At the ML-r²SCAN level, Cd dissolved in Au at 750 K shows a GB segregation free energy of -0.2 eV.

At the ML-r²SCAN level, Ge in Co at 450 K shows a GB segregation free energy of -0.3 eV.

At the ML-r²SCAN level, C dissolved in Ni at 550 K shows a GB segregation free energy of -0.8 eV.

At the ML-r²SCAN level, Be dissolved in Al at 550 K shows a GB segregation free energy of -0.4 eV.

At the ML-r²SCAN level, In dissolved in Ni at 650 K shows a GB segregation free energy of -0.7 eV.

According to ML-r²SCAN, Tl in Cu at 850 K has a GB segregation free energy of -0.7 eV.

At the ML-r²SCAN level, Cd dissolved in Ti at 400 K shows a GB segregation free energy of -0.3 eV.

According to ML-r²SCAN, Sr solute in hcp Co at 400 K has a GB segregation free energy of -1.9 eV.

At the ML-r²SCAN level, V solute in hcp Co at 600 K shows a GB segregation free energy of -0.2 eV.

According to ML-r²SCAN, Pd dissolved in Co at 850 K has a GB segregation free energy of -0.3 eV.

At the ML-r²SCAN level, Sb dissolved in W at 900 K shows a GB segregation free energy of -1.8 eV.

According to ML-r²SCAN, Br dissolved in Ru at 800 K has a GB segregation free energy of -1.5 eV.

According to ML-r²SCAN, S dissolved in Al at 400 K has a GB segregation free energy of -1.1 eV.

According to ML-r²SCAN, N dissolved in Al at 400 K has a GB segregation free energy of -0.4 eV.

At the ML-r²SCAN level, Bi dissolved in Ti at 850 K shows a GB segregation free energy of -0.4 eV.

At the ML-r²SCAN level, V in Ni at 750 K shows a GB segregation free energy of -0.2 eV.

According to ML-r²SCAN, Hg dissolved in Ni at 450 K has a GB segregation free energy of -0.8 eV.

According to ML-r²SCAN, P dissolved in Ni at 500 K has a GB segregation free energy of -1.1 eV.

According to ML-r²SCAN, Nb dissolved in Ni at 400 K has a GB segregation free energy of -0.6 eV.

According to ML-r²SCAN, La dissolved in Ag at 850 K has a GB segregation free energy of -0.9 eV.

According to ML-r²SCAN, In in Cu at 500 K has a GB segregation free energy of -0.6 eV.

According to ML-r²SCAN, Ga dissolved in Pd at 900 K has a GB segregation free energy of -0.2 eV.

According to ML-r²SCAN, Ga dissolved in Rh at 650 K has a GB segregation free energy of -0.3 eV.

At the ML-r²SCAN level, Pb dissolved in Ag at 400 K shows a GB segregation free energy of -0.3 eV.

According to ML-r²SCAN, Pd dissolved in Co at 700 K has a GB segregation free energy of -0.3 eV.

At the ML-r²SCAN level, Ru dissolved in Ta at 750 K shows a GB segregation free energy of -0.4 eV.

According to ML-r²SCAN, Zn dissolved in Ni at 900 K has a GB segregation free energy of -0.2 eV.

At the ML-r²SCAN level, Tc in Au at 450 K shows a GB segregation free energy of -0.1 eV.

At the ML-r²SCAN level, H dissolved in W at 750 K shows a GB segregation free energy of -1.4 eV.

At the ML-r²SCAN level, Sb in Au at 400 K shows a GB segregation free energy of -0.4 eV.

According to ML-r²SCAN, Cl dissolved in Co at 550 K has a GB segregation free energy of -1.3 eV.

At the ML-r²SCAN level, Ru dissolved in Al at 700 K shows a GB segregation free energy of -0.5 eV.